ScRe2 in contact with AlGaAs2(001) / ML-r2SCAN / interfacial energy: 0.36 J m⁻²
Ti5Ge3 in contact with InGaP2(110) / ML-r2SCAN / interfacial energy: 0.15 J m⁻²
Ti3AlC2 in contact with Si(111) / ML-r2SCAN / interfacial energy: -1.00 J m⁻²
Nb4N5 in contact with InP(001) / ML-r2SCAN / interfacial energy: 1.48 J m⁻²